# Approximate values from a learned model (not calculations)

ML-DD-RSH-CAM run on Cd2SnSiAs4 [I-4, tetragonal], Se_As (remark: further charges may be stable) finished: acceptor ionization energy (0/-1) = 1.17 eV
ML-r2SCAN run on RhSi in contact with a-HfO2 (remark: a learned potential made the glass; this method failed a lab check) finished: effective work function (EWF) = 4.13 eV
ML-r²SCAN+U run on BaNi(SO4)2 [C2/m] (remark: without LO-TO splitting) finished: ω_max(Γ) = 1248 cm-1
ML-PBEsol run on InRu [Pm-3m] finished: shear modulus of elasticity = 76 GPa
ML-r²SCAN+rVV10 run on 1L-InSe/Re (10-10) interface finished: unrelaxed work of separation W_sep = 4.04 J/m^2
ML-r²SCAN+rVV10 run on 1L-MoSi2N4/Pt3Sn (111) interface finished: unrelaxed work of separation W_sep = 0.47 J/m^2
ML-HSE06 run on Zr2SeS3 [C2/m, monoclinic], As_S (remark: further charges may be stable) finished: (+1/0) defect level above the top of the valence band = 0.46 eV
ML-HSE06 run on Cd3CuO4 [Pmn21], interstitial Cu (remark: further charges may be stable) finished: (+1/0) defect level above the top of the valence band = 1.20 eV
an ML model of a learned potential run on amorphous Si39S61 finished: density (d) = 1.79 g/cc
ML-r2SCAN run on Sr4Ni3Au intermetallic [Fm-3m, cubic] finished: bulk modulus K = 37.9 GPa
an ML model of a learned potential run on amorphous (Y2O3)0.267(Al2O3)0.26(SiO2)0.473 finished: density (d) = 3.59 g/cc
ML-r²SCAN+rVV10 run on orthorhombic Ag2BaSnSe4 (010) covered by monoclinic CaGa4O7 (100) (remark: this method failed a lab check) finished: W_sep = 1.05 J/m^2